Estimates, from a fitted model

Columns: ML-estimated highest optical phonon frequency [cm⁻¹]; ML-estimated melting temperature T_m [K]; ML-estimated hardness [HV]
NOS2Sc: 1187 964 360
europium trihydride (EuH3): 1495 961 371
Zn0.77Ni0.23Se [#186]: 251 1395 187
GeO5V2: 837 1973 995
CClP [#59]: 1609 326 180
Ba4SrCl8O9: 840 889 126
MnNd2NiO6: 642 1906 1002
BaIr0.3Pd0.7O3 [#63]: 694 1475 579
Tm0.99Yb0.01N0.94: 329 3143 1666
BaY2Ni0.9Zn0.1O5: 771 2227 788
BiBr7K4: 177 772 39.4
H6RuZn2: 1951 717 308
AgCBrO: 1709 557 103
Br12HfS2: 419 425 70
CoBr2C3H6N4: 3334 509 171
Ag2GeP2: 383 1010 311